Estimated by a model fitted to DFT

orthorhombic Ti3B4(001)/orthorhombic BaTiO3(010)
functional: ML-r2SCAN+rVV10
remark: this method failed a lab check: work of separation
W_sep: 1.93 J/m2